1. Sc5Ga6Ni9Au45 (P-31m): ML-r2SCAN meta-GGA figure of merit ρ0λ 18 ×10⁻¹⁶ Ω m²
2. ZnGa3Sb (P-1): ML-r2SCAN meta-GGA figure of merit ρ0λ 18 ×10⁻¹⁶ Ω m²